Output of a DFT surrogate for possibly hypothetical materials:

ML-r²SCAN+rVV10 run on Ac₂SiI₂ (space group R3̄m), (0001) surface, from the bulk band edges finished: ionization potential = 4.92 eV
ML-HSE06 run on Rb₂Sr₃PdF₁₀ (space group Pmm2), (101) surface, from the bulk band edges finished: ionization potential = 6.79 eV
ML-HSE06 run on Na₂Cd(SeO₄)₂·6H₂O (space group P2₁/c), (101̄) surface, from the bulk band edges finished: ionization potential = 8.41 eV
ML-HSE06 run on Th₂HfO₆ (space group Immm), (123) surface, from the bulk band edges finished: ionization potential = 7.15 eV
ML-r2SCAN run on Gd2Si2Se7 (space group Pnma), (100) surface, from the bulk band edges finished: ionization potential = 6.06 eV
ML-HSE06 run on Ga₂SeS (space group P2/m), (170) surface, from the bulk band edges finished: ionization potential = 5.89 eV
ML-HSE06 run on SrGaF5 (space group P21/c), (001) surface, from the bulk band edges finished: ionization potential = 9.90 eV
ML-r²SCAN+rVV10 run on CuMg₁₅S₁₆ (space group I4/mmm), (101) surface, from the bulk band edges finished: ionization potential = 5.56 eV
ML-HSE06 run on Gd(TeO₄)(OH) (space group P2₁/c), (102̄) surface, from the bulk band edges finished: ionization potential = 7.86 eV
ML-HSE06 run on Mg₃ZnSe₄ (space group P4̄m2), (114) surface, from the bulk band edges finished: ionization potential = 6.69 eV
ML-r²SCAN+rVV10 run on InNbO₃ (space group Cc), (111̄) surface, from the bulk band edges finished: ionization potential = 5.19 eV
ML-HSE06 run on Ba₂Ni₅C₃O₁₅ (space group C2), (110) surface, from the bulk band edges finished: ionization potential = 6.17 eV
ML-HSE06 run on Bi₂Rh₄S₉ (space group P2₁/m), (101) surface, from the bulk band edges finished: ionization potential = 5.22 eV
ML-HSE06 run on K₇Ta(SO₄)₆ (space group R3̄), (112̄0) surface, from the bulk band edges finished: ionization potential = 6.96 eV
ML-HSE06 run on MgScF₅ (space group Pbam), (110) surface, from the bulk band edges finished: ionization potential = 11.46 eV
ML-HSE06 run on Ce₂NCl₃ (space group Ibam), (121) surface, from the bulk band edges finished: ionization potential = 5.62 eV
ML-r2SCAN run on ZnP2 (space group P43212), (101) surface, from the bulk band edges finished: ionization potential = 5.52 eV
ML-HSE06 run on BaFeF₆ (space group I4/mmm), (001) surface, from the bulk band edges finished: ionization potential = 9.59 eV
ML-r²SCAN+rVV10 run on C₉H₁₄BrNO (space group Cc), (133̄) surface, from the bulk band edges finished: ionization potential = 5.71 eV
ML-HSE06 run on Sb₂S₃ (space group R3̄m), (011̄8) surface, from the bulk band edges finished: ionization potential = 5.08 eV
ML-r²SCAN+rVV10 run on AlRuSbS₂ (space group Pca2₁), (001) surface, from the bulk band edges finished: ionization potential = 5.49 eV
ML-HSE06 run on Li₄Mn₂NiF₁₀ (space group Imma), (103) surface, from the bulk band edges finished: ionization potential = 6.23 eV
ML-HSE06 run on K₂LiAsO₄ (space group Pbca), (100) surface, from the bulk band edges finished: ionization potential = 6.34 eV
ML-r²SCAN+rVV10 run on (N₂H₅)(H₂PO₄) (space group P2₁2₁2₁), (110) surface, from the bulk band edges finished: ionization potential = 6.65 eV